Predictions of a model fitted to DFT for known or invented materials (not simulated directly):

We ran ML-r²SCAN+rVV10 with HSE06 band edges on In on Al's site in Al2SbP (I-42d) (in the growth that favours it most) (remark: further charges may be stable) and found that its ΔHf (EF = E_VBM + Eg/2) is 0.15 eV. When a neutral oxygen vacancy in tetragonal Ir2BiO2 (I4/mmm, #139) (at the O-rich extreme) is calculated with ML-DFT-r2SCAN, the E_form is 2.56 eV. We ran ML-G0W0 with spin-orbit coupling on trigonal Sr3Al3Ge2TaO14 (P321, #150) and found that its estimated energy band gap is 6.93 eV. We ran ML-DFT-r2SCAN on a rhombohedral Y3Co4Hg(10-10) slab (R-3m, #166) and found that its E_surf is 1.30 J m-2. We ran ML-DFT-r2SCAN on trigonal CaBi2O6 (P-31m, #162) and found that its ion-clamped dielectric constant is 4.28. When a tetragonal SrRbSeF(001) slab (P4/nmm, #129) is calculated with ML-DFT-r2SCAN, the E_surf is 0.23 J m-2. We ran ML-DFT-r2SCAN on a monoclinic GeTa2O7(010) slab (Cm, #8) and found that its E_surf is 1.22 J m-2. When the Cd0.8125Hg0.1875S/In0.625Al0.3125Ga0.0625As0.8125Sb0.1875 heterojunction, coherently strained to (001)-oriented InP is calculated with ML-HSE06 with spin–orbit coupling (remark: this method failed a lab check), the conduction-band edge of In0.625Al0.3125Ga0.0625As0.8125Sb0.1875 above that of Hg0.1875Cd0.8125S is 0.42 eV. We ran ML-DFT-r2SCAN on hexagonal ScAl3CdNi3O10 (P63/mmc, #194) and found that its B0 is 193 GPa. When the (10-1) surface of Bi2O2(SO4) (P21/c) (from the bulk band edges) is calculated with ML-DFT-r2SCAN, the ionization energy is 6.60 eV. When a tetragonal SrPdS2(118) slab (I41/amd, #141) is calculated with ML-DFT-r2SCAN, the E_surf is 0.62 J m-2. We ran ML-r²SCAN with HSE06's shift on melt-quenched amorphous Mg0.11Ge0.37Se0.52 (remark: a learned potential made the glass; this method failed a lab check) and found that its estimated Tauc gap is 1.28 eV. We ran ML-r²SCAN+U on MgNiTi(PO4)3 (R3c) and found that its shear modulus G is 54 GPa. We ran ML-r²SCAN+rVV10 on monoclinic ZrSeO (Cm, #8) and found that its me* is 0.97 m_0. We ran ML-DFT-HSE06 on a hexagonal Fr6CoSe4(21-30) slab (P63mc, #186) (from the bulk band edges) and found that its ionization energy is 2.76 eV. We ran an ML model of a dielectric-dependent hybrid with spin–orbit coupling on the β-Ga0.75Al1.25O3/β-Ga1.25Al0.75O3 heterojunction, coherently strained to (010)-oriented β-InScO3 (remark: this method failed a lab check) and found that its conduction-band edge of β-Al0.75Ga1.25O3 above that of β-Al1.25Ga0.75O3 is -0.46 eV. When rhombohedral CoRh3Pt4 (R-3m, #166) is calculated with ML-DFT-r2SCAN, the formation energy is -0.03 eV/atom. We ran ML-DFT-r2SCAN on a neutral aluminum vacancy in orthorhombic AlRhCd2 (Cmcm, #63) (at the Al-rich extreme) and found that its E_form is 1.85 eV. When Pt(111) on niobium monoxide-structured NbO(110) is calculated with ML-r²SCAN+rVV10 (remark: this method failed a lab check), the work of separation (WoS) is 4.04 J m-2. We ran ML-DFT-HSE06 on orthorhombic BaCuScTe2S (Cmcm, #63) and found that its ion-clamped dielectric constant is 8.1. When triclinic ordered Sr0.5Ca1.5O3 (P-1, #2) is calculated with ML-r²SCAN+U, the B0 is 94 GPa. We ran ML-r²SCAN+rVV10 on melt-quenched amorphous Zr0.42Bi0.29Nb0.29O2 (remark: a learned potential made the glass) and found that its mass density is 6.16 g/cc. When Y7TaCu40Ga8 (I4/mmm) is calculated with ML-DFT-r2SCAN, the shear modulus G is 50 GPa. When monoclinic MoCuTeO6 (C2, #5) is calculated with ML-r²SCAN+U, the me* is 5.7 m_0.